Values estimated by a neural network for materials that may not exist (not simulated directly):

Bi2VO4(201) surface in C2/m | ML-r2SCAN+U | E_vac − E_VBM 3.49 eV
MnSnO3 (manganese metastannate) in R-3, (0001) surface | ML-r²SCAN | E_vac − E_VBM 4.56 eV